Estimated by a model fitted to DFT

Within ML-r2SCAN+rVV10, P6/mmm YSi2(10-10) on P63mc CdBr2(0001) [4H polytype] (remark: this method failed a lab check: work of separation) is found to have a work of separation W_sep of 0.25 J/m^2.